Machine-learning estimates, not calculations

Formula; Functional; Work of separation W_sep [J/m2]
I4/mmm WSi2(101)/P63/mmc Hf(0001); estimated r2SCAN+rVV10; 4.48